Mg4MnTe4Se (space group I-4, no. 82); ML-r²SCAN+rVV10 and HSE06; maximum energy harvesting figure of merit 0.42 GPa
Pb3GeS4 (space group Pmm2); ML-r²SCAN; maximum energy harvesting figure of merit 2.34 GPa
Ag2CdTiS4 (space group I-42m, no. 121); ML-r²SCAN+rVV10 and r²SCAN; maximum energy harvesting figure of merit 1.78 GPa
Rb3WO(SH)S3 (space group Pmn2_1, no. 31); ML-r²SCAN+rVV10 and r²SCAN; maximum energy harvesting figure of merit 0.14 GPa
BaB4Se7 (space group Pc); ML-r²SCAN+rVV10 and r²SCAN; maximum energy harvesting figure of merit 0.65 GPa
Ag2Ga2TeSe3 (space group C2); ML-r²SCAN; maximum energy harvesting figure of merit 0.75 GPa
Ca2CdF6 (space group R3, no. 146); ML-r²SCAN+U and HSE06; maximum energy harvesting figure of merit 2.36 GPa
W2Se3S (space group P-6m2); ML-r²SCAN+rVV10 and r²SCAN; maximum energy harvesting figure of merit 0.01 GPa
Ca4SnTe5 (space group I4, no. 79); ML-r²SCAN+rVV10 and r²SCAN; maximum energy harvesting figure of merit 0.18 GPa
Rb4CaV5O15Cl (space group P4); ML-r²SCAN; maximum energy harvesting figure of merit 0.85 GPa
BiPtSbO6 (space group P312, no. 149); ML-r²SCAN; maximum energy harvesting figure of merit 3.33 GPa
BaInSiH (space group P3m1, no. 156); ML-r²SCAN; maximum energy harvesting figure of merit 0.59 GPa
Li2MgTl3SnBS8 (space group Pmn2_1, no. 31); ML-r²SCAN; maximum energy harvesting figure of merit 1.39 GPa
Ga2SeS2 (space group I4_1md, no. 109); ML-r²SCAN+rVV10 and r²SCAN; maximum energy harvesting figure of merit 0.28 GPa
FrSrCaH5 (space group Cmc21); ML-r²SCAN; maximum energy harvesting figure of merit 1.38 GPa
TbHSe (space group P-6m2, no. 187); ML-r²SCAN; maximum energy harvesting figure of merit 1.11 GPa
Li3MnCrO8 (space group R3m); ML-r²SCAN; maximum energy harvesting figure of merit 0.56 GPa
Rb4CdNb5O15Cl (space group P4, no. 75); ML-r²SCAN; maximum energy harvesting figure of merit 9.11 GPa
copper(II) pyrophosphate (Cu2P2O7) (space group Fdd2, no. 43); ML-r²SCAN+U and HSE06; maximum energy harvesting figure of merit 2.91 GPa
ordered SnTe0.5Se0.5 (space group Pmc2_1, no. 26); ML-r²SCAN+rVV10 and r²SCAN; maximum energy harvesting figure of merit 1.12 GPa
Mg2ScVO6 (space group R3, no. 146); ML-r²SCAN; maximum energy harvesting figure of merit 22.19 GPa
HgZnSeS (space group P-6); ML-r²SCAN; maximum energy harvesting figure of merit 1.50 GPa
Hf3MoN6 (space group Cmc21); ML-r²SCAN; maximum energy harvesting figure of merit 1.90 GPa
Ba3Mo2N6 (space group Imm2, no. 44); ML-r²SCAN; maximum energy harvesting figure of merit 32.95 GPa
OsSbS (space group I-42d, no. 122); ML-r²SCAN; maximum energy harvesting figure of merit 0.04 GPa
LaInSeS4 (space group P21); ML-r²SCAN+rVV10 and r²SCAN; maximum energy harvesting figure of merit 0.93 GPa
YAlP2 (space group R3m, no. 160); ML-r²SCAN; maximum energy harvesting figure of merit 2.05 GPa
K2Cu3GaSe4 (space group C222, no. 21); ML-r²SCAN; maximum energy harvesting figure of merit 0.17 GPa
Mg2CdTeSe2 (space group P3m1, no. 156); ML-r²SCAN; maximum energy harvesting figure of merit 0.97 GPa
Sr3Al3VSi2O14 (space group P321, no. 150); ML-r²SCAN; maximum energy harvesting figure of merit 5.21 GPa
NaYMgMoO6 (space group P2_1, no. 4); ML-r²SCAN; maximum energy harvesting figure of merit 2.63 GPa
K2SrThTe4 (space group R32, no. 155); ML-r²SCAN+rVV10 and r²SCAN; maximum energy harvesting figure of merit 0.15 GPa